Machine-learning estimates, not calculations

K at an interstitial site neighboring Cl at an interstitial site in 2H-tungsten disulfide was studied in surrogate HSE06, where its binding energy (positive means attraction) for (Cl_{i}–K_{i})[2+] formed from Cl_{i}[+] + K_{i}[+] equals -0.15 eV. Be on Si's site next to Ge on Si's site in alpha-quartz SiO2 (P3221) was studied in ML-HSE06, where its binding energy (positive means attraction) for p-type limit, EF = Ev equals 0.29 eV. Vanadium diffusing interstitially in zirconia (P4_2/nmc, tetragonal) (tetragonal, q = +2) was studied in estimated HSE06, where its migration barrier equals 2.43 eV. Si diffusing interstitially in alumina (R-3c, rhombohedral) (corundum, q = +2) was studied in ML-estimated r2SCAN, where its migration barrier equals 2.45 eV. Within ML-estimated HSE06, Be at an interstitial site neighboring a P monovacancy in ZB indium phosphide is found to have a binding energy (positive means attraction) for (V_{P}–Be_{i})[0] formed from V_{P}[-] + Be_{i}[2+] + e⁻ of 1.73 eV. Within estimated HSE06, N on O's site next to Si on Al's site in rhombohedral LaAlO3 (R-3c) is found to have a binding energy (positive means attraction) for (N_{O}–Si_{Al})[0] formed from N_{O}[-] + Si_{Al}[+] of 0.48 eV. C at an interstitial site neighboring N on the O site in bixbyite scandium oxide was studied in surrogate HSE06, where its binding energy (positive means attraction) for EF = Ev + Eg/2 equals 2.53 eV. Zr on the Si site neighboring Al on the Si site in sinoite (disilicon dinitride oxide) was studied in surrogate HSE06 (remark: shallow levels aren't counted), where its trap depth Ec − Et (2-/3-) equals 0.21 eV. Cl on the C site neighboring B on the C site in beta-silicon carbide was studied in ML-estimated HSE06, where its binding energy (positive means attraction) for neutral pair from neutral constituents equals 2.37 eV. Within ML-predicted r2SCAN, Co diffusing interstitially in zinc selenide (F-43m, cubic) (zinc-blende, q = +3) is found to have a migration barrier of 0.9 eV. Within estimated HSE06, vanadium at an interstitial site neighboring B on the In site in CuAu-I ordered InGaAs2 (ordered arrangement of the alloy atoms) (remark: shallow levels aren't counted) is found to have a trap level Et − Ev (2+/+) of 0.34 eV. Within surrogate HSE06, Sr on the Hf site neighboring Cd on the Hf site in hafnium oxide (Pca2_1, orthorhombic) (remark: shallow levels aren't counted) is found to have a trap level Et − Ev (-/2-) of 1.21 eV. Within estimated HSE06, Na on the Mg site neighboring Be on the Mg site in rock-salt magnesium oxide (remark: shallow levels aren't counted) is found to have a trap level Et − Ev (+/0) of 0.13 eV. Si on the Sn site neighboring C on the O site in alpha-tin monoxide (P4/nmm, tetragonal) was studied in ML-estimated HSE06 (remark: shallow levels aren't counted), where its trap level Et − Ev (4+/0) equals 0.32 eV. Ga on W's site next to Mo on W's site in 2H-WSe2 (P63/mmc) was studied in estimated HSE06 (remark: shallow levels aren't counted), where its trap level Et − Ev (2-/3-) equals 1.12 eV. F at an interstitial site neighboring K on the Ga site in monoclinic gallium oxide was studied in surrogate HSE06, where its binding energy (positive means attraction) for neutral pair from neutral constituents equals 1.44 eV. F migration by the vacancy mechanism in NiSi (Pnma) (orthorhombic, on Ni's site, paired with a vacancy of Ni) was studied in ML-predicted r2SCAN, where its migration barrier equals 2.1 eV. Ti on the Zn site neighboring P on the O site in IGZO (P2/m, monoclinic) (ordered arrangement of the alloy atoms) was studied in surrogate HSE06 (remark: shallow levels aren't counted), where its trap level Et − Ev (7+/5+) equals 0.69 eV. Within ML-estimated HSE06, Be on the Ga site neighboring B on the Ga site in zinc-blende gallium arsenide is found to have a binding energy (positive means attraction) for (B_{Ga}–Be_{Ga})[-] formed from B_{Ga}[0] + Be_{Ga}[-] of -0.07 eV. Within estimated HSE06, B on La's site next to Ge on La's site in hexagonal La2O3 (P-3m1) is found to have a binding energy (positive means attraction) for (B_{La}–Ge_{La})[2+] formed from B_{La}[+] + Ge_{La}[+] of 0.58 eV. Within ML-HSE06, a Si monovacancy neighboring Re on the Si site in β-silicon nitride (P6_3/m, hexagonal) is found to have a binding energy (positive means attraction) for (Re_{Si}–V_{Si})[4-] formed from Re_{Si}[0] + V_{Si}[4-] of 1.06 eV. Al on Zn's site next to Mg on Zn's site in zinc-blende ZnS (F-43m) was studied in ML-HSE06, where its binding energy (positive means attraction) for p-type limit, EF = Ev equals 0.06 eV. Within surrogate r2SCAN, Pt diffusing interstitially in carbon (Fd-3m, cubic) (diamond-cubic, q = +2) is found to have a migration barrier of 4.38 eV. Vanadium at an interstitial site neighboring Sn on the B site in c-boron nitride was studied in estimated HSE06, where its binding energy (positive means attraction) for neutral pair from neutral constituents equals 2.81 eV.